ML estimates:

[ML-DFT-r2SCAN] amorphous aluminum silicon oxynitride (Al0.95Si0.05O0.61N0.61) (remark: a learned potential made the glass): static dielectric constant = 9.4